Estimates for ideal, clean interfaces

surrogate r2SCAN+rVV10 run on P-6m2 MoP(10-11) on R-3c LaAlO3(10-14) (remark: this method failed a lab check: work of separation) finished: ideal work of separation (W_sep) = 1.73 J/m2
surrogate r2SCAN+rVV10 run on Pm-3m Pd3Sn(100) on Pm-3m ErMg(110) finished: ideal work of separation (W_sep) = 3.9 J/m2
surrogate r2SCAN+rVV10 run on cubic TmMg(110) deposited on CrB-type NiB(111) finished: ideal work of separation (W_sep) = 3.43 J/m2
surrogate r2SCAN+rVV10 run on interface between Ni(111) and fluorite-type SrF₂(111) (remark: this method failed a lab check: a work of adhesion's change between two substrates) finished: separation work = 0.55 J/m2
surrogate r2SCAN+rVV10 run on orthorhombic LaOS(110) deposited on hexagonal CaAgAs(101̄0) finished: ideal work of separation (W_sep) = 1.43 J/m2
surrogate r2SCAN+rVV10 run on β′-NbRu(101) deposited on tetragonal Hf₅Te₄(100) finished: ideal work of separation (W_sep) = 1.81 J/m2
surrogate r2SCAN+rVV10 run on Fm-3m LaS(100) on Fm-3m Co2MnGe(110) finished: ideal work of separation (W_sep) = 1.98 J/m2
surrogate r2SCAN+rVV10 run on tetragonal TaMoN(001) deposited on α-Ta(110) finished: ideal work of separation (W_sep) = 2.94 J/m2
surrogate r2SCAN+rVV10 run on hexagonal Pt₂B(0001) deposited on cubic Ge(100) (remark: this method failed a lab check: work of separation) finished: ideal work of separation (W_sep) = 2.73 J/m2
surrogate r2SCAN+rVV10 run on interface between Ir(001) and molybdenum disilicide-type MoSi₂(110) (remark: this method has passed no lab check, and failed one on pairs that react) finished: separation work = 5.3 J/m2
surrogate r2SCAN+rVV10 run on cubic VH₂(110) deposited on hexagonal Y₅Ge₃(0001) finished: ideal work of separation (W_sep) = 2.32 J/m2
surrogate r2SCAN+rVV10 run on P213 RhSi(110) on Fd-3m YRh2(110) finished: ideal work of separation (W_sep) = 3.79 J/m2
surrogate r2SCAN+rVV10 run on Pnnm FeAs2(101) on Cmcm Sr3Sn2O7(100) finished: ideal work of separation (W_sep) = 0.9 J/m2
surrogate r2SCAN+rVV10 run on Pnma LaBO3(011) on P63/mmc K3P(0001) finished: ideal work of separation (W_sep) = 0.97 J/m2
surrogate r2SCAN+rVV10 run on hexagonal CdS(101̄0) deposited on trigonal BiPO₄(101̄0) finished: ideal work of separation (W_sep) = 0.38 J/m2
surrogate r2SCAN+rVV10 run on TaN(101̄0) [P6̄2m] deposited on cubic ThN(100) finished: ideal work of separation (W_sep) = 3.07 J/m2
surrogate r2SCAN+rVV10 run on perovskite Ti₃AlN(100) deposited on monoclinic BiSe₂(100) (remark: this method failed a lab check: work of separation) finished: ideal work of separation (W_sep) = 2.85 J/m2
surrogate r2SCAN+rVV10 run on tetragonal Bi₂O₂Se(103) deposited on sulvanite-type Cu₃TaTe₄(110) finished: ideal work of separation (W_sep) = 0.6 J/m2
surrogate r2SCAN+rVV10 run on hexagonal BaAg₅(112̄1) deposited on cubic ThN(100) finished: ideal work of separation (W_sep) = 1.51 J/m2
surrogate r2SCAN+rVV10 run on rutile RuO₂(110) deposited on tetragonal Ti₅Se₄(100) finished: ideal work of separation (W_sep) = 2.4 J/m2
surrogate r2SCAN+rVV10 run on orthorhombic PdGe(101) deposited on FeB-type ZrGe(010) finished: ideal work of separation (W_sep) = 2.35 J/m2
surrogate r2SCAN+rVV10 run on α-Al(100) deposited on marcasite-type CuSe₂(101) finished: ideal work of separation (W_sep) = 1.64 J/m2
surrogate r2SCAN+rVV10 run on Pm-3m Cu3Au(110) on R-3 BiI3(01-12) (remark: this method failed a lab check: work of separation) finished: ideal work of separation (W_sep) = 1.07 J/m2
surrogate r2SCAN+rVV10 run on Fm-3m PbS(110) on R-3m RbTbSe2(10-14) finished: ideal work of separation (W_sep) = 0.55 J/m2
surrogate r2SCAN+rVV10 run on chalcopyrite ZnSnSb₂(100) deposited on orthorhombic InGaN₂(100) [wurtzite (11-20)] finished: ideal work of separation (W_sep) = 0.98 J/m2
surrogate r2SCAN+rVV10 run on chalcopyrite AgGaTe₂(110) deposited on zircon-type HfSiO₄(110) finished: ideal work of separation (W_sep) = 0.37 J/m2
surrogate r2SCAN+rVV10 run on P4/mbm V3B2(100) on Cmcm CaTi2O4(001) finished: ideal work of separation (W_sep) = 2.67 J/m2
surrogate r2SCAN+rVV10 run on tetragonal HfSiS(001) deposited on orthorhombic Pd₇Se₄(010) finished: ideal work of separation (W_sep) = 1.11 J/m2
surrogate r2SCAN+rVV10 run on AlB2-type ThNi₂(0001) deposited on rhombohedral RbTmO₂(101̄4) (remark: this method failed a lab check: work of separation) finished: ideal work of separation (W_sep) = 1.47 J/m2
surrogate r2SCAN+rVV10 run on orthorhombic RuB₂(001) deposited on hexagonal NbSi₂(101̄0) finished: ideal work of separation (W_sep) = 4.85 J/m2
surrogate r2SCAN+rVV10 run on Fd-3m LuIr2(100) on Fm-3m Xe(110) (remark: this method failed a lab check: work of separation) finished: ideal work of separation (W_sep) = 0.27 J/m2
surrogate r2SCAN+rVV10 run on cubic ZnS(110) deposited on rhombohedral Sb₂Te₃(0001) finished: ideal work of separation (W_sep) = 0.27 J/m2